ML-r2SCAN gives arsenic pentaselenide (As$_{2}$Se$_{5}$) in P2$_{1}$/c, No. 14 a bulk elastic modulus of 8.7 GPa.
ML-r2SCAN+rVV10 predicts that strontium disulfide (SrS$_{2}$) in C2/c, No. 15 has a bulk elastic modulus of 44.9 GPa.
ML-r2SCAN+U gives ZnY$_{2}$B$_{4}$O$_{10}$ in P2$_{1}$/c, No. 14 a bulk elastic modulus of 187 GPa.
ML-r2SCAN predicts that the Ta-In-Co-Rh compound TaInCoRh in I4/mmm, No. 139 has a bulk elastic modulus of 196 GPa.